# Neural-network predictions for known or invented materials (not calculations)

ordered Zr0.5Ti0.5S2 (P-43m) by ML-r2SCAN+rVV10 => E_f -1.54 eV/atom
CeAg3Cl8 (R-3m) by ML-r2SCAN+rVV10 => E_f -1.29 eV/atom
NbTi2Fe4As4 (P4/mmm) by ML-DFT (r2SCAN) => E_f -0.43 eV/atom
Pb20B16N4O16Yb2 (P-1) by ML-r2SCAN+rVV10 => E_f -1.34 eV/atom
SrBe2(BO3)F3 (R3m) by ML-r2SCAN+rVV10 => E_f -3.38 eV/atom
V3WS6 (P6322) by ML-DFT (r2SCAN) => E_f -1.06 eV/atom
Ni3S4 (P-3m1) by ML-DFT (r2SCAN) => E_f -0.40 eV/atom
TiTa2Se2Zn4 (Cmcm) by ML-r2SCAN+rVV10 => E_f -0.40 eV/atom
TlCdSe3IBr (Pnma) by ML-r2SCAN+rVV10 => E_f -0.48 eV/atom
ordered Ca2Ga0.5In0.5 (C2/m) by ML-DFT (r2SCAN) => E_f -0.37 eV/atom
Nb6RhGa (Pm-3) by ML-DFT (r2SCAN) => E_f -0.28 eV/atom
Zn5CoCuRh (I4/mmm) by ML-DFT (r2SCAN) => E_f -0.17 eV/atom